Within ML-r²SCAN, melt-quenched amorphous (In2O3)0.724(GeO2)0.155(MgO)0.069(ZnO)0.052 (remark: a learned potential made the glass) is found to have a dielectric constant κ (static) of 15.3.
Within ML-r²SCAN, melt-quenched amorphous Si18B62N10O10 (at.%, density 2.638 g/cm³) (remark: a learned potential made the glass) is found to have a dielectric constant κ (static) of 16.5.
Within ML-r²SCAN, melt-quenched amorphous (ZrO2)0.63(Lu2O3)0.226(Ta2O5)0.144 (remark: a learned potential made the glass) is found to have a dielectric constant κ (static) of 19.9.
melt-quenched amorphous (Al2O3)0.399(SiO2)0.476(ZrO2)0.126 was studied in ML-r²SCAN (remark: a learned potential made the glass), where its dielectric constant κ (static) equals 7.5.
Within ML-r²SCAN, melt-quenched amorphous Y33W33Ge18Se16 (at.%) (remark: a learned potential made the glass) is found to have a dielectric constant κ (static) of 18.1.
amorphous Si24Ge6Se70 was studied in ML-r²SCAN (remark: a learned potential made the glass), where its dielectric constant κ (static) equals 6.08.
melt-quenched amorphous Al0.74Zr0.26O1.011N0.413 was studied in ML-r²SCAN (remark: a learned potential made the glass), where its dielectric constant κ (static) equals 13.5.
melt-quenched amorphous (ZrO2)0.729(La2O3)0.176(SiO2)0.094 was studied in ML-r²SCAN (remark: a learned potential made the glass), where its dielectric constant κ (static) equals 22.6.